# Learned estimates of DFT results

ML-r2SCAN run on SrZnPtO4 in Imma finished: electronic contribution to the dielectric constant from r2SCAN = 5.00
ML-r2SCAN+rVV10 with HSE06 band edges run on Mo(110) bonded to La2O3(0001) (A-type sesquioxide structure) finished: φ_Bn = 1.34 eV
ML-r2SCAN+rVV10 with HSE06 band edges run on SrS3 in Aea2, P substituting for S (remark: further charges may be stable) finished: (0/−) charge transition level above the VBM = 0.94 eV
ML-r2SCAN+rVV10 run on Mg3Zr2Bi3(10-10) surface in P6_3/mcm finished: surface formation energy = 0.64 J/m²
ML-r2SCAN+rVV10 run on a-B0.62Si0.38O0.935N0.503 (remark: a learned potential made the glass) finished: Young's modulus E = 73 GPa
ML-r2SCAN+rVV10 run on Ir(001) bonded to B2O3(01−11) (trigonal boria structure) (remark: this method failed a lab check) finished: work of interfacial separation per unit area = 0.50 J/m²
an ML model of a learned potential run on amorphous 52La2O3–42.5SiO2–5.5Al2O3 (mol%) finished: mass density ρ_m = 5.22 g/cm³
ML-r2SCAN+rVV10 run on Pb14H12FeN2O4S in P-1 finished: estimated VBM–CBM gap = 0.45 eV
ML-r2SCAN run on CH3CsN2O in P2_12_12_1 finished: electronic contribution to the dielectric constant from r2SCAN = 2.57
an ML model of a dielectric-dependent hybrid+SOC run on LaScO3/CaZr0.75Hf0.25O3 on PbZr0.5Ge0.5O3(001) (remark: this method failed a lab check) finished: CBM of CaZr0.75Hf0.25O3 relative to LaScO3 = -0.50 eV
ML-r2SCAN+rVV10 run on Ta5O8(711) surface in C2/m finished: surface formation energy = 1.50 J/m²
ML-r2SCAN run on Rb4Mn6AuF21 in P-1 finished: hole effective mass = 5.6 m_0
ML-r2SCAN+rVV10 run on cubic Na2O(110) on TiO2(110) (P4_2/mnm) (remark: this method failed a lab check) finished: interface separation energy = 1.36 J/m²
ML-r2SCAN run on NaSm2MnV5CrO18 in P21/c finished: formation energy per atom = -2.78 eV per atom
ML-HSE06 run on Mg2Ti3O8 in P63mc, interstitial H (remark: further charges may be stable) finished: (+/0) charge transition level above the VBM = 3.77 eV
ML-r2SCAN run on Ag2ZnO4 in I4_1/a finished: hole effective mass = 3.6 m_0
ML-r2SCAN with HSE06 band edges run on K3NpScNiPb3 in I23, Sc vacancy defect (remark: further charges may be stable) finished: (+/0) charge transition level above the VBM = 0.24 eV
ML-r2SCAN run on C14H15Br2NO in P-1, at 300 K finished: κ_L (isotopically pure) = 1.28 W/mK
ML-r2SCAN run on C19H18N2 in P-1, (01-1) surface finished: surface formation energy = 0.03 J/m²
ML-r2SCAN run on ordered Cd0.5Zn0.5P in Pca2_1, temperature: 300 finished: average lattice thermal conductivity κ_L at room temperature without isotope scattering (Boltzmann transport equation, r2SCAN) = 2.17 W/mK
ML-r2SCAN run on Hf4C3N in C2/m finished: intrinsic resistivity at 300 K = 12.0 uOhm cm
ML-HSE06 run on AgPS in Pnma, Cl substituting for S (remark: further charges may be stable) finished: (+/0) charge transition level above the VBM = 0.41 eV
ML-r2SCAN run on HfCo(001) surface in Cmcm finished: work function = 4.04 eV
ML-r2SCAN+rVV10 run on Be15TiS16 in I-43m finished: formation energy per atom = -1.19 eV per atom
ML-r2SCAN run on CoTi5Se10 in P-1 finished: bare plasma frequency ω_pl = 1.70 eV
ML-r2SCAN run on La4VOSe6(10-10) surface in P6_3mc finished: ionization energy = 4.80 eV
ML-r2SCAN with HSE06 band edges run on Zr2Si deposited on H-terminated diamond(110) (remark: this method failed a lab check) finished: φ_Bn = 4.63 eV
ML-r2SCAN run on amorphous 36.1Al2O3–35.4TiO2–28.6SiO2 (mol%) (remark: a learned potential made the glass) finished: estimated band gap (tail states included) = 3.12 eV
ML-r2SCAN with HSE06 band edges run on AuCu3 deposited on InAlP2(001) (remark: this method failed a lab check) finished: φ_Bn = 1.19 eV
ML-r2SCAN with HSE06 band edges run on HfRh deposited on InP(100) (remark: this method failed a lab check) finished: φ_Bn = 0.27 eV
ML-r2SCAN+U run on HfV2O6 in Pmn21 finished: K_0 = 216 GPa
ML-r2SCAN run on BaZrN2 in P4/nmm finished: electron effective mass m* = 0.37 m_0